Ni2NbInCa [I-4m2] / ML-DFT (r2SCAN) / interband part of Im ε(ω) at a photon energy of 0.5 eV 43.1
GaPbCsF6 [P312] / ML-r2SCAN shifted to the HSE06 gap+SOC / predicted onset energy in excess of the band gap Eg 0.173 eV
elpasolite CeKCs2F6 / ML-r2SCAN+U / volume magnetization μ0M 0.054 T
ordered MgSn0.5Ge0.5As2 [I-4] / ML-r2SCAN+rVV10 and r2SCAN / largest longitudinal piezoelectric stress constant 0.09 C/m2